a-Si$_{0.4}$Ge$_{0.31}$Zr$_{0.2}$In$_{0.09}$O$_x$ by ML-r²SCAN+rVV10 (remark: a learned potential made the glass) => tensile modulus 67 GPa
a-Ti$_{0.54}$Si$_{0.27}$Nb$_{0.19}$O$_x$ by ML-r²SCAN+rVV10 (remark: a learned potential made the glass) => tensile modulus 86 GPa
amorphous Lu62Pt38 oxide by ML-r²SCAN+rVV10 (remark: a learned potential made the glass) => tensile modulus 103 GPa
a-Sn$_{0.73}$Zn$_{0.14}$Zr$_{0.13}$O$_x$ by ML-r²SCAN+rVV10 (remark: a learned potential made the glass) => tensile modulus 126 GPa
a-ZrTiHfO$_x$ (Zr:Ti:Hf = 68:17:15) by ML-r²SCAN+rVV10 (remark: a learned potential made the glass) => tensile modulus 140 GPa
amorphous silicon tellurium zirconium oxynitride (Si$_{0.45}$Te$_{0.42}$Zr$_{0.13}$O$_{1.042}$N$_{0.639}$) by ML-r²SCAN+rVV10 (remark: a learned potential made the glass) => tensile modulus 85 GPa
a-Sn$_{0.41}$In$_{0.23}$Zn$_{0.21}$Al$_{0.15}$O$_x$ by ML-r²SCAN+rVV10 (remark: a learned potential made the glass) => tensile modulus 120 GPa
a-Hf$_{0.45}$K$_{0.27}$P$_{0.23}$Na$_{0.05}$O$_x$ by ML-r²SCAN+rVV10 (remark: a learned potential made the glass) => tensile modulus 59 GPa
a-Al$_{0.66}$Zr$_{0.18}$Si$_{0.12}$Sr$_{0.04}$O$_x$ by ML-r²SCAN+rVV10 (remark: a learned potential made the glass) => tensile modulus 130 GPa
amorphous La73Zr27 oxide by ML-r²SCAN+rVV10 (remark: a learned potential made the glass) => tensile modulus 90 GPa
a-HfTiO$_x$ (Hf:Ti = 54:46) by ML-r²SCAN+rVV10 (remark: a learned potential made the glass) => tensile modulus 137 GPa
a-Bi–Ge–Te–S (12 at.% Bi, 19 at.% Ge, 31 at.% Te and 38 at.% S) by ML-r²SCAN+rVV10 (remark: a learned potential made the glass) => tensile modulus 19.4 GPa
amorphous arsenic-sulfur (40 at.% As and 60 at.% S) by ML-r²SCAN+rVV10 (remark: a learned potential made the glass) => tensile modulus 14.2 GPa
amorphous zirconium hafnium silicon oxide (Hf/(Zr+Hf+Si) = 0.11, Si/(Zr+Hf+Si) = 0.08) by ML-r²SCAN+rVV10 (remark: a learned potential made the glass) => tensile modulus 136 GPa
a-Si$_{0.68}$Ba$_{0.17}$Ga$_{0.09}$K$_{0.06}$O$_x$ by ML-r²SCAN+rVV10 (remark: a learned potential made the glass) => tensile modulus 54 GPa
Ga–Sb amorphous alloy (94 at.% Ga and 6 at.% Sb) by ML-r²SCAN+rVV10 (remark: a learned potential made the glass) => tensile modulus 63 GPa